Mg3TeO6 in P21/c; ML-DFT-r2SCAN; highest polar longitudinal frequency 793 cm-1
Te2O4F in Cc; ML-r2SCAN+U and HSE06; highest polar longitudinal frequency 828 cm-1
NaAlW2Se4O4 in P2/c; ML-r2SCAN+U and HSE06; highest polar longitudinal frequency 947 cm-1
ZnSiAs2 in I-42d; ML-DFT-r2SCAN; highest polar longitudinal frequency 412 cm-1
Hg2GeSiP4 in I-4; ML-DFT-r2SCAN; highest polar longitudinal frequency 467 cm-1
Tl6TeI4 in P4/mnc; ML-r2SCAN and r2SCAN+rVV10; highest polar longitudinal frequency 127 cm-1
RaLa2Ag2Se3S2 in Cmcm; ML-r2SCAN+rVV10 and r2SCAN; highest polar longitudinal frequency 279 cm-1
Sr2As7Br in P213; ML-DFT-r2SCAN; highest polar longitudinal frequency 262 cm-1
CaHfTiSb4Pt4 in I-42m; ML-DFT-r2SCAN; highest polar longitudinal frequency 258 cm-1
Sc2VO4(AsO4) in I-4m2; ML-DFT-r2SCAN; highest polar longitudinal frequency 992 cm-1
LaHfCl7 in P21; ML-DFT-r2SCAN; highest polar longitudinal frequency 351 cm-1
Ca3ZnIrWO9 in P21/c; ML-PBEsol+U; highest polar longitudinal frequency 750 cm-1
NaTi3Ga2PHO11 in C2221; ML-r2SCAN+U and HSE06; highest polar longitudinal frequency 2593 cm-1
Sn2SiO4 in P21/c; ML-r2SCAN+rVV10 and r2SCAN; highest polar longitudinal frequency 1018 cm-1
ZnSi3B2C11 in I4122; ML-DFT-r2SCAN; highest polar longitudinal frequency 1495 cm-1
ScSbO3 in P21/m; ML-r2SCAN and r2SCAN+rVV10; highest polar longitudinal frequency 758 cm-1
LiInGeS4 in Pnma; ML-DFT-r2SCAN; highest polar longitudinal frequency 437 cm-1
Ba2SnSb4S10 in P42/mbc; ML-r2SCAN+rVV10 and r2SCAN; highest polar longitudinal frequency 371 cm-1
Ge2SiS4 in P21/c; ML-r2SCAN and r2SCAN+rVV10; highest polar longitudinal frequency 576 cm-1
SrAu2O4 in I41/a; ML-DFT-r2SCAN; highest polar longitudinal frequency 650 cm-1
BiF3 in Pm-3m; ML-DFT-r2SCAN; highest polar longitudinal frequency 431 cm-1
MgZnBr2 in P1; ML-DFT-r2SCAN; highest polar longitudinal frequency 342 cm-1
Li2CaTi2CrO10 in C2; ML-r2SCAN+U and HSE06; highest polar longitudinal frequency 997 cm-1
C14H14BrNO3 in P-1; ML-r2SCAN+rVV10 and r2SCAN; highest polar longitudinal frequency 3324 cm-1